CuTe(001) on top of CdO(100) was studied in ML-r2SCAN+rVV10 with HSE06 band edges (remark: this method failed a lab check), where its electron barrier equals 0.0 eV. SiO2 covered by Au3Mo was studied in ML-r2SCAN (remark: a learned potential made the glass; this method failed a lab check), where its effective work function equals 4.6 eV. NaScS2 [P1, no. 1] was studied in ML-r2SCAN, where its electron effective mass equals 0.9 m_e. the Ca2GeTe4(11-22) surface [P-3m1, no. 164] was studied in ML-r2SCAN+rVV10, where its surface energy equals 0.4 J/m2. Within ML-r2SCAN+rVV10, melt-quenched amorphous Ta-Zr-Ti-Nb-O (cation ratio Ta:Zr:Ti:Nb = 67:13:11:9) (remark: a learned potential made the glass) is found to have a Young's modulus of 96 GPa. Within ML-HSE06, As replacing Si (As_Si) in Y2Si2O7 [C2/m, no. 12] (remark: further charges may be stable) is found to have a transition level above valence band (+1/0) of 4.0 eV. Ca7Zn10PdSe2O22 [Pmn21, no. 31] was studied in ML-r2SCAN, where its hole mass equals 7 m_e. Within ML-r2SCAN+rVV10, amorphous In78Sb22 oxide (remark: a learned potential made the glass) is found to have a Young's modulus of 107 GPa. Within ML-PBEsol, the La2Tm3Mn2(110) surface [C2/c, no. 15] is found to have a surface energy of 1.1 J/m2. Sc10As3Te3 [P-62m, no. 189] was studied in ML-r2SCAN, where its shear modulus equals 46 GPa. HfOs on GaN(10-10) was studied in ML-r2SCAN with HSE06 band edges (remark: this method failed a lab check), where its electron barrier equals 0.6 eV. Cl on O's site in SrMoO4 [P21/c] (in the growth that favours it most) was studied in ML-r2SCAN with HSE06 band edges (remark: further charges may be stable), where its formation energy with Fermi level in mid gap equals 0.9 eV. Within ML-r2SCAN, Y6In3GaN3 [P4/nmm, no. 129] (remark: without LO-TO splitting) is found to have a highest zone-center phonon of 493 cm-1. C16H11Cl2NOS [P-1, no. 2] was studied in ML-HSE06, where its estimated band gap equals 3.6 eV. Within ML-r2SCAN+rVV10 with HSE06 band edges, BaMg2Bi2(0001) on top of rhombohedral LaAlO3(0001) is found to have a valence offset (film less substrate) of 4.7 eV. Hf2Rh2Sn2N [C2/m, no. 12] was studied in ML-r2SCAN, where its bulk modulus equals 145 GPa.